# Properties predicted by machine learning for possibly hypothetical materials

compound & symmetry & method & optical absorption edge at 10 μm⁻¹ (direct transitions only) [eV] \\
\hline
Pb2OBrF & Cmme & ML-r2SCAN shifted to the HSE06 gap & 4.44 \\
AgSn4P6O24 & #2 & ML-r2SCAN shifted to the HSE06 gap & 1.89 \\
MnRbLiBr6 & #2 & ML-r2SCAN+U+rVV10 shifted to the HSE06 gap & 1.29 \\
K6MgZrMnH8C6 & #166 & ML-r2SCAN shifted to the HSE06 gap & 3.01 \\
NaCa2GaBr6 & R3 & ML-r2SCAN+rVV10 shifted to the HSE06 gap & 4.81 \\
HfBaTe3 & #62 & ML-r2SCAN shifted to the HSE06 gap & 1.46 \\
Sn2BaS3 & #11 & ML-r2SCAN+rVV10 shifted to the HSE06 gap & 2.64 \\
Sr2InF7 & P21/c & ML-r2SCAN shifted to the HSE06 gap & 8.38 \\